Estimates, from a fitted model

Columns: ML-estimated bulk modulus [GPa]; ML-estimated enthalpy of formation [eV/atom]; ML-estimated thermal conductivity [W/(m K)]; ML-estimated average atomic volume [Å³/atom]; ML-estimated Debye temperature [K]
OsSn 151 0.06 13.8 19.1 260
Lu2Ti9N14 235 -1.7 6.2 10.4 650
sodium nickel phosphate (NaNiPO4) 79 -2.2 3.81 11.1 560
SbBrO [P21/c] 23.2 -1.1 1.48 23 170
Lu3ZnB2H17 56 -0.30 2.01 8.5 380
Fe2SeO6 122 -1.3 7.5 11.5 480
SrFPbBiSe3 42.9 -1.4 0.67 26 180
BaZn(SiO3)2 75 -3.0 2.13 13.4 420